Throughout this document, values are a machine-learned model's estimates of what the named functional would produce, not calculations or measurements. Some random noise has been added.

The relaxed film-substrate work of separation that ML-predicted r2SCAN+rVV10 assigns to Ag(111) on NiSi2(111) with 1.0e15 B atoms per square centimetre where the two meet (remark: this method has passed no lab check, and failed one on pairs that react) is 1.6 J/m².
With ML-predicted r2SCAN+rVV10, the relaxed interfacial work of separation for Mg(0001) on Hf-terminated SrHfO3(101) with Cr at a coverage of 0.87 ML trapped beneath the film (remark: this method failed a lab check: a work of adhesion's change between two substrates) is 1.4 J/m².
The short answer is that the ML-predicted r2SCAN+rVV10 interfacial work of separation for the Ag(001)/MoB2(10-14) junction incorporating Al at a dose of 1.0e15 cm^-2 (remark: this method has passed no lab check, and failed one on pairs that react) is about 2.6 J/m².
Our ML-predicted r2SCAN+rVV10 estimate of the film-substrate work of separation (including relaxation, with the impurity remaining on the surface where it is more stable) for the Ta(110)/C-terminated Ti3AlC(111) interface after the addition of H at 0.50 monolayer coverage (remark: this method has passed no lab check, and failed one on pairs that react) is about 4.60 J/m².
Modelling an overlayer of AgMg(110) on MoB2(10-14) with 6.4e14 O atoms per square centimetre at the buried interface (remark: not checked against measurements) with ML-predicted r2SCAN, one finds that the work of separation (relaxed, with the impurity staying on whichever surface gives the lower energy) is 1.9 J/m².
Checked the ML-predicted r2SCAN relaxed separation work for CuAu(101) on 4H-type SiC(10-10) with 7.3e14 S atoms per square centimetre where the two meet (remark: not checked against measurements) and got 0.49 J/m².
Within the ML-predicted r2SCAN approximation, the relaxed separation energy per unit area for Mg(0001) in contact with Ti2N(111) across an interface containing 1.2e15 atoms/cm² of Cr (remark: not checked against measurements) takes the value 2.50 J/m².
